Estimates for ideal, clean interfaces

Compound	Method	Remark	Work of separation W_sep [J m⁻²]
hexagonal molybdenum phosphide (10-10) on cubic Nb3Al2C(100)	ML-predicted r2SCAN+rVV10	-	3.39
hexagonal hafnium(0001) on orthorhombic Ru2Si(010)	ML-predicted r2SCAN+rVV10	-	5.15
orthorhombic SrCaSi(001) on hexagonal gallium(II) sulfide (0001)	ML-predicted r2SCAN+rVV10	-	0.79
tetragonal Mo5Ge3(101) on orthorhombic copper germanium telluride (121)	ML-predicted r2SCAN+rVV10	-	2.63
tetragonal praseodymium oxychloride (001) on cubic cesium hydride (100)	ML-predicted r2SCAN+rVV10	-	0.18
orthorhombic Pd7Se4(010) on trigonal SrMg2As2(10-11)	ML-predicted r2SCAN+rVV10	this method failed a lab check: work of separation	1.55
I4/mcm Mo5Si3(101) on P-3m1 Ta2C(0001)	ML-predicted r2SCAN+rVV10	-	4.95
cubic yttrium hexaboride (110) on cubic thorium dioxide (110)	ML-predicted r2SCAN+rVV10	this method failed a lab check: work of separation	2.55
hexagonal ruthenium(0001) on orthorhombic YGe3(010)	ML-predicted r2SCAN+rVV10	-	4.15
P63mc PbI2(0001) [4H polytype] on F-43m GaP(100)	ML-predicted r2SCAN+rVV10	-	0.27
orthorhombic ditungsten carbide (010) on tetragonal NbBO4(110)	ML-predicted r2SCAN+rVV10	this method failed a lab check: work of separation	2.33
cubic niobium(110) on trigonal magnesium antimonide (10-11)	ML-predicted r2SCAN+rVV10	this method failed a lab check: work of separation	2.09
titanium disilicide (021) (Cmcm) on hexagonal titanium(10-10)	ML-predicted r2SCAN+rVV10	-	4.09
orthorhombic Ge2ON2(100) on monoclinic ScAl3N4(010) [wurtzite (11-20)]	ML-predicted r2SCAN+rVV10	-	3.12
cubic NbIr3(110) on monoclinic Ti8Se3(001)	ML-predicted r2SCAN+rVV10	-	4.8
P42/mnm IrO2(110) on Pm-3m RbCaF3(100)	ML-predicted r2SCAN+rVV10	this method failed a lab check: work of separation	1.55
P42/n Zr3Si(100) on P4/nmm WO3(001)	ML-predicted r2SCAN+rVV10	this method failed a lab check: work of separation	3.95
hexagonal YCu5(10-10) on tetragonal silver hexafluorotantalate (001)	ML-predicted r2SCAN+rVV10	this method failed a lab check: work of separation	1.71
B-terminated rhombohedral MoB2-type molybdenum diboride (0001)–CuZn(110) interface	ML-predicted r2SCAN+rVV10	this method has passed no lab check, and failed one on pairs that react	2.86
Fd-3m HfW2(111) on R-3c FeBO3(0001)	ML-predicted r2SCAN+rVV10	this method failed a lab check: work of separation	3.03
P-3m1 Ti2O(01-11) on R-3m RbNdSe2(10-11)	ML-predicted r2SCAN+rVV10	this method failed a lab check: work of separation	0.93
rhombohedral bismuth(01-12) on tetragonal pentamolybdenum trisilicide (110)	ML-predicted r2SCAN+rVV10	-	2.19
Fm-3m TaN(100) on I-42d ZnSnP2(110)	ML-predicted r2SCAN+rVV10	this method failed a lab check: work of separation	1.53
tetragonal tin(101) on hexagonal Pt2Si3(0001)	ML-predicted r2SCAN+rVV10	-	1.98